Machine-learning estimates (not first-principles results):

At the ML-r2SCAN level, Ba5ZrBi2Se2O8 (Cmc2_1) shows a static dielectric constant of 21.6.

According to ML-r2SCAN, ScZn3Ga4Cu3S12 (Fmm2) has a static dielectric constant of 9.9.

At the ML-r2SCAN level, Tc2O7 (Pbca) shows a static dielectric constant of 6.8.

At the ML-r2SCANh level, RbSc(SeO4)2 (Immm) shows a static dielectric constant of 7.7.